Estimated by a model fitted to DFT

{"formula": "S-terminated Ti₂SC(0001)–La(001) interface", "xc": "ML-predicted r2SCAN+rVV10", "remark": "this method has passed no lab check, and failed one on pairs that react", "W_sep [J/m²]": 2.78}
{"formula": "Pm-3m TmTl(110) on P42/mnm IrO2(101)", "xc": "ML-predicted r2SCAN+rVV10", "W_sep [J/m²]": 3.78}
{"formula": "film of SnSe(100) (Pnma) on RbSmS₂(0001)", "xc": "ML-predicted r2SCAN+rVV10", "W_sep [J/m²]": 0.22}
{"formula": "B₂O₃(01−11)–Ba(110) interface", "xc": "ML-predicted r2SCAN+rVV10", "remark": "this method failed a lab check: a work of adhesion's change between two substrates", "W_sep [J/m²]": 0.74}
{"formula": "film of Nb₅N₆(0001) on rhombohedral Ga₂O₃(0001)", "xc": "ML-predicted r2SCAN+rVV10", "remark": "this method failed a lab check: work of separation", "W_sep [J/m²]": 3.95}
{"formula": "Fm-3m ZrC(100) on P-3m1 CaCd2As2(10-11)", "xc": "ML-predicted r2SCAN+rVV10", "remark": "this method failed a lab check: work of separation", "W_sep [J/m²]": 0.85}
{"formula": "film of CoGe(110) on Ga₄GeO₈(001)", "xc": "ML-predicted r2SCAN+rVV10", "remark": "this method failed a lab check: work of separation", "W_sep [J/m²]": 1.45}
{"formula": "P63/mmc Pt2B(0001) on R-3c Ti2O3(0001)", "xc": "ML-predicted r2SCAN+rVV10", "W_sep [J/m²]": 2.81}
{"formula": "P63/mmc Nb2GaC(0001) on Fm-3m Ag(111)", "xc": "ML-predicted r2SCAN+rVV10", "W_sep [J/m²]": 3.03}
{"formula": "film of PdCu₃(111) on InGaSb₂(100) [zincblende (110)]", "xc": "ML-predicted r2SCAN+rVV10", "remark": "this method failed a lab check: work of separation", "W_sep [J/m²]": 1.71}
{"formula": "film of TiSi₂(001) (Fddd) on TaO₂(100)", "xc": "ML-predicted r2SCAN+rVV10", "W_sep [J/m²]": 1.93}
{"formula": "film of SrGa₂Te₄(010) on MgF₂(110)", "xc": "ML-predicted r2SCAN+rVV10", "W_sep [J/m²]": 0.37}